Estimated by a model fitted to DFT

GaN, F interstitial defect adjacent to Ga-site Lu by surrogate DFT-HSE06 (remark: shallow levels aren't counted) -> acceptor ionization energy (0/-1) 0.64 eV
HfZrO4 [Pc], N on O's site next to interstitial Cu, an ordered alloy by ML-DFT-HSE06 (remark: shallow levels aren't counted) -> (+5/+3) thermodynamic transition level above the valence band edge 1.32 eV
4H-SiC [P63mc], B on C's site next to Cd on Si's site by surrogate DFT-HSE06 (remark: shallow levels aren't counted) -> (+1/0) thermodynamic transition level above the valence band edge 0.26 eV
wurtzite AlN [P63mc], Fe on Al's site next to Li on Al's site by ML-DFT-HSE06 (remark: shallow levels aren't counted) -> (-1/-2) thermodynamic transition level above the valence band edge 1.94 eV
monoclinic HfO$_2$ [P2$_1$/c], Hf-site Ca adjacent to Hf-site C by ML-estimated DFT-HSE06 (remark: shallow levels aren't counted) -> (+2/+1) thermodynamic transition level above the valence band edge 0.48 eV